Rough figures, taken from calculations and perturbed at random.

The approximate r²SCAN+rVV10 value of the work of separation W_sep for cubic indium phosphide (110)/cubic gadolinium gallium garnet (110) is 1.2 J/m2.
Using approximate r2SCAN, we find that the change in ΔEv and ΔEc (Si₀.₇₅Ge₀.₂₅ − Si) for N replacing Ge or Si at the interface between Si₀.₇₅Ge₀.₂₅ and the Si(001) substrate (1.69×10¹⁴ atoms/cm²) (remark: another sort of site lies lower; the alloy is an ordered stand-in; a nearly equal site gives another shift) is 0.1 eV.
With the approximate HSE06 functional, the pairing energy (energy cost of separating the pair) for Ta_W′ + V_W× -> (Ta_W–V_W)′ for a W vacancy adjacent to a Ta-on-W substitution in 2H-tungsten diselenide (P6₃/mmc, no. 194) works out to about 0.38 eV.
Evaluating the pairing energy (energy cost of separating the pair) for neutral pair from neutral constituents for a La vacancy adjacent to an Y-on-La substitution in hexagonal lanthanum oxide (P3̄m1, no. 164) (remark: the host may rearrange around Y_La–v_La(0); the host may rearrange around v_La(0)) with approximate HSE06 gives -0.29 eV.
For 1L-tungsten diselenide/1L-copper tungsten sulfide (remark: this method failed a lab check: barrier for holes), approximate r²SCAN+rVV10 with HSE06 band edges gives the band offset VBM(Cu₂WS₄) − VBM(WSe₂) as -0.8 eV.
